## Ti5Cr9Pd2Pt (P2/m)
ML-r2SCAN results
resistivity at 300 K: 64 μΩ cm

## Pmmn CuTe(001) on Ia-3 Lu2O3(110)
ML-r²SCAN+rVV10 results
remark: this method failed a lab check
work of separation: 0.43 J/m²

## Hf$_3$MoPt$_{12}$ (P4/mmm)
ML-r2SCAN results
plasma frequency: 2.28 eV

## BAs (110) (F$\bar{4}$3m)/HfSiO$_4$ (101) (I4$_1$/amd)
ML-r²SCAN+rVV10 with HSE06 band edges results
valence offset (film less substrate): 2.78 eV

## monolayer BiOBr on Ti(0001)
ML-r²SCAN+rVV10 with HSE06 band edges results
remark: this method failed a lab check
electron barrier: -0.28 eV

## amorphous La$_2$O$_3$-TiO$_2$-Ta$_2$O$_5$-Nb$_2$O$_5$ (molar ratio 35.7:45:14.7:4.7)
ML-r²SCAN+rVV10 results
remark: a learned potential made the glass
density: 6.03 g/cm³

## W$_3$Zr/a-ZrO$_2$ interface, with 2 interfacial O atoms per nm²
ML-r2SCAN results
remark: a learned potential made the glass
unrelaxed work of separation: 3.83 J/m²

## amorphous SiO$_2$-P$_2$O$_5$-K$_2$O (molar ratio 76.5:15.4:8)
ML-r²SCAN+rVV10 results
remark: a learned potential made the glass
density: 2.28 g/cm³

## Li$_4$PdZrO$_6$ (C2)
ML-HSE06 results
predicted band gap: 3.58 eV

## RuAl(110) on MgO(110) (rock salt structure)
ML-r²SCAN+rVV10 with HSE06 band edges results
electron barrier: 2.92 eV

## amorphous Si$_{0.36}$Al$_{0.36}$Hf$_{0.19}$Zr$_{0.09}$O$_{1.28}$N$_{0.36}$
ML-r²SCAN with HSE06's shift results
remark: a learned potential made the glass; this method failed a lab check
predicted Tauc gap: 4.44 eV

## Ba2CeBiO6 (P1)
ML-r2SCAN results
predicted band gap: 0.65 eV

## amorphous HfO$_2$-TiO$_2$-Sc$_2$O$_3$ (molar ratio 65.6:26.9:7.5)
ML-r²SCAN+rVV10 results
remark: a learned potential made the glass
density: 7.52 g/cm³

## ZrMo$_2$ on a β-Ga$_2$O$_3$ (001) substrate
ML-r2SCAN results
interface energy: -1.97 J/m²

## YOF (0001)/AgMg (110) interface
ML-r²SCAN+rVV10 with HSE06 band edges results
electron barrier: 1.96 eV

## MnV$_5$Cu$_2$Si$_4$S$_{20}$ (Amm2)
ML-r²SCAN+rVV10 results
bulk modulus: 41.8 GPa

## ZrGe$_2$ (010) (Cmcm) deposited on CdSe (100) (F$\bar{4}$3m)
ML-r²SCAN+rVV10 results
remark: this method failed a lab check
work of separation: 1.56 J/m²

## largely disordered WPt on amorphous HfO2 with 7 O/nm² between them
ML-r2SCAN results
remark: a learned potential made the glass; this method failed a lab check
effective work function: 5.45 eV

## CaTi2Ag4 (I41/a)
ML-r2SCAN results
predicted band gap: 0.00 eV

## Ca$_3$SnCl$_8$ (R$\bar{3}$m)
ML-r²SCAN+rVV10 results
mean electron mass: 0.96 electron masses

## AlZrTe$_3$Cl (P$\bar{3}$m1), (0001) surface plane
ML-r²SCAN+D4 results
work function: 5.97 eV

## Co$_2$VO$_3$(PO$_4$) (Cm)
ML-HSE06 results
electronic permittivity: 3.94

## amorphous TiO$_2$-HfO$_2$-WO$_3$ (molar ratio 54:25:21)
ML-r²SCAN+rVV10 results
remark: a learned potential made the glass
formation energy: -3.11 eV/atom

## Ca$_8$Zn$_7$SnSe$_4$O$_{12}$ (Cm)
ML-r2SCAN results
bulk modulus: 88 GPa

## C$_6$H$_8$BrNO (P2$_1$/c)
ML-r²SCAN+U results
hole mass: 6.5 m_e

## tristrontium tungstate (Sr$_3$WO$_6$) (R$\bar{3}$)
ML-r2SCAN results
electronic permittivity: 3.64

## Nb$_3$Ge on an InAs (100) substrate
ML-r2SCAN results
interface energy: 0.37 J/m²

## Bi$_4$Te$_5$ (Ccce)
ML-r²SCAN+rVV10 results
plasma frequency: 3.62 eV

## Cu$_2$GaAlTe$_4$ (I$\bar{4}$2m), (101) surface plane, from the bulk band edges
ML-HSE06 results
ionization potential: 5.29 eV

## junction between In$_{0.8125}$Al$_{0.1875}$P$_{0.875}$Sb$_{0.125}$ and AlSb$_{0.6875}$P$_{0.3125}$ on a (001) InP substrate
ML-HSE06 + spin-orbit coupling results
remark: this method failed a lab check
hole barrier from the first layer into the second: -0.35 eV

## Al (100) (Fm$\bar{3}$m)/CaB$_2$O$_4$ (101) (Pbcn) Schottky contact
ML-r²SCAN+rVV10 with HSE06 band edges results
remark: this method failed a lab check
electron barrier: 2.20 eV

## V$_2$Ga$_5$ on a SiGe (110) substrate
ML-r²SCAN with HSE06 band edges results
remark: this method failed a lab check
electron barrier: 0.71 eV